Estimates for ideal, clean interfaces

According to estimated r²SCAN+rVV10, hexagonal WN(0001) grown on rhombohedral TlErS$_{2}$(0001) (remark: this method failed a lab check: work of separation) has a W$_{sep}$ of 1.18 J/m2.
According to estimated r²SCAN+rVV10, orthorhombic Pd$_{3}$Te$_{2}$(010) grown on cubic TbHg(110) has a W$_{sep}$ of 2.5 J/m2.
At the estimated r²SCAN+rVV10 level, hexagonal Hf$_{5}$Ge$_{3}$(10$\bar{1}$0) grown on cubic KCl(110) (remark: this method failed a lab check: work of separation) shows a W$_{sep}$ of 0.6 J/m2.
According to estimated r²SCAN+rVV10, Fm-3m Au(110) on P63/mmc CaIn2P2(0001) (remark: this method failed a lab check: work of separation) has a W$_{sep}$ of 2.27 J/m2.
According to estimated r²SCAN+rVV10, hexagonal TaSi$_{2}$(10$\bar{1}$0) grown on cubic SrHg(110) has a W$_{sep}$ of 2.05 J/m2.
According to estimated r²SCAN+rVV10, the Nb(110)/Ta$_{2}$O$_{5}$(111) (B-type pentoxide type) interface (remark: this method failed a lab check: a work of adhesion's change between two substrates) has a W$_{sep}$ of 2.14 J/m2.
At the estimated r²SCAN+rVV10 level, tetragonal CdSiAs$_{2}$(110) grown on rhombohedral NaTlO$_{2}$(10$\bar{1}$4) shows a W$_{sep}$ of 0.35 J/m2.
According to estimated r²SCAN+rVV10, rhombohedral Ti$_{5}$Al$_{2}$C$_{3}$(0001) grown on hexagonal Zr(10$\bar{1}$0) has a W$_{sep}$ of 3.59 J/m2.